Estimates only: a machine-learned model predicted what each named method would give, and no value below is a calculation or measurement. Some random noise has been added.

If you need the segregation energy (minimum dopant energy over interface sites minus its energy within the semiconductor) for the FeB4/Si(110) interface with an extra boron atom between lattice sites (remark: an idealized interface), ML-predicted r2SCAN gives -2.8 eV.
Within ML-predicted r2SCAN, the interfacial segregation energy (energy at the preferred interface site, taking the semiconductor interior as zero) for the carbon-on-Si substitution at the interface that Si(100) forms with Y0.8Al0.2O1.5 (remark: an idealized interface; a learned potential made the glass) comes to -1.0 eV.
For one zinc atom in place of a host Si atom at the interface between ScRh and SiGe(110) (remark: an idealized interface), the segregation energy per dopant atom at the ML-predicted r2SCAN level of theory is -1.2 eV.
Checked the ML-predicted r2SCAN segregation energy (energy change on moving the dopant from inside the semiconductor to its most stable interface site) for a substitutional magnesium atom at the junction of Mo3Si (A15) and Ge(100) (remark: an idealized interface) and got about -1.7 eV.
ML-predicted r2SCAN puts the interfacial segregation energy for an interface between YZn3 and Si(110) containing an interstitial chromium atom (remark: an idealized interface) at -1.3 eV.
The ML-predicted r2SCAN prediction for the minimum segregation energy (interface minus semiconductor interior, at the most favourable site) of Mo on Ge(100) with an interstitial niobium atom at the interface (remark: an idealized interface) is -2.73 eV.
